Estimates for ideal, clean interfaces

Q: What does estimated r2SCAN+rVV10 give for P63/mmc Ta2GaC(0001) on P63/mmc Mg(0001)?
A: The work of separation is 3.43 J/m^2.

Task: estimate the estimated r2SCAN+rVV10 result for cubic ScB12(100) with a hexagonal Ho(10-10) overlayer.
Answer: work of separation 4 J/m^2

Q: What does estimated r2SCAN+rVV10 give for cubic Ar(111) with a hexagonal LiO(0001) overlayer?
A: The work of separation is 0.19 J/m^2.